Machine-learning estimates, not calculations

According to estimated r²SCAN+rVV10, the delafossite PtCoO2(0001)/cubic barium oxide (100) interface (remark: this method failed a lab check: work of separation) has a work of separation (WoS) of 1.8 J m⁻². According to estimated r²SCAN+rVV10, P63/mmc Ti(10-10) on P63/mmc CuS(0001) has a work of separation (WoS) of 4.5 J m⁻². According to estimated r²SCAN+rVV10, the trigonal zirconium disulfide (0001)/hexagonal magnesium telluride (10-10) interface has a work of separation (WoS) of 0.3 J m⁻². At the estimated r²SCAN+rVV10 level, Fddd TiGe2(010) on Fm-3m CoSi2(111) shows a work of separation (WoS) of 2.2 J m⁻².